Surrogate-model predictions for materials that may not exist:

| Crystal | Symmetry | Case | Method | Remark | Result |
|---|---|---|---|---|---|
| Zn in the Al matrix (T = 800 K) | - | - | ML-r²SCAN | - | grain boundary segregation free energy -0.16 eV |
| BePt | R-3m | - | ML-r²SCAN | - | free-carrier plasma frequency 7.34 eV |
| tetragonal Pb2ZrTiO6 (110) [perovskite (100)]/trigonal SrMg2As2 (10-11) | - | - | ML-r²SCAN+rVV10 with HSE06 band edges | - | VBO (Pb2ZrTiO6 relative to SrMg2As2) -2.46 eV |
| film of YCu2 on Si (111) | - | - | ML-r²SCAN | - | specific interface energy γ_i -0.33 J m⁻² |
| cubic BAs (111)B/cubic CoCr2O4 (111) | - | - | ML-r²SCAN+rVV10 with HSE06 band edges | - | VBO (BAs relative to CoCr2O4) 2.01 eV |
| a-Si8In92 | - | - | ML-r²SCAN+rVV10 | a learned potential made the glass | formation energy per atom (E_form) 0.02 eV per atom |
| melt-quenched amorphous 71TiO2-29SrO (mol%) | - | - | ML-r²SCAN | a learned potential made the glass | static dielectric constant 22.1 |
| ferrous fluoride | P4_2/mnm | for T = 300 K | ML-r²SCAN+U | - | lattice thermal conductivity without isotope scattering 9.6 W/mK |
| Mn4Ni3CuAs4 | P-43m | - | ML-r²SCAN | - | estimated bandgap energy 0.00 eV |
| Ca2SrRaIN2Cl | P1 | - | ML-r²SCAN+rVV10 | - | effective mass (holes) 8.7 m₀ |
| PtZn38GeTe40 | I-4 | H interstitial defect | an ML model of the study of a defect (r²SCAN+rVV10, against HSE06's band edges) | further charges may be stable | energy of formation of the defect with the Fermi energy at the gap centre, in the growth limit that favours it 1.38 eV |
| GaVTi3Sb7 | I222 | - | ML-r²SCAN | - | formation energy -0.32 eV per atom |